All results below come from a machine-learned surrogate that estimates what the named method would give; none is a calculation or measurement. Some random noise has been added.

If you need the incremental binding energy (separate cluster and interstitial minus the combined complex, all neutral) for germanium containing interstitial Zr attached to a single P3V defect, estimated HSE06 gives about 3.1 eV.
Next is interstitial vanadium attached to a cluster of three Sb substituted next to a vacancy in germanium, where estimated HSE06 puts the interstitial detachment energy (cost of moving the added interstitial far from the cluster, all species neutral) at about 1.8 eV.
The value we adopt for the estimated HSE06 binding energy (cost of moving the two defects far apart, all species neutral) of a single Y atom replacing Si paired with Mg occupying one Si site at nearest-neighbour distance in SiGe, ordered as zinc blende (the real alloy is random) is 0.8 eV.
The predicted defect-defect binding energy for Ta on a host lattice site and one Li atom in place of a host Ge atom on neighbouring sites in germanium (remark: all defects neutral), using estimated HSE06, is 2.4 eV.
Estimated HSE06 incremental binding energy (separate cluster and interstitial minus the combined complex, all neutral) for an extra Mn atom between lattice sites held at a monovacancy with three In substituted in its first shell in silicon: 1.9 eV.
With exchange and correlation described by estimated HSE06, the neutral-interstitial binding energy for a dopant-vacancy complex of composition C2V in silicon after capturing one Al atom in an interstitial position is about 6.01 eV.
The table lists the estimated HSE06 defect binding energy (pair and separate parts all uncharged, positive means bound) for Sc at an interstitial site and the O interstitial on neighbouring sites in silicon as 1.3 eV.
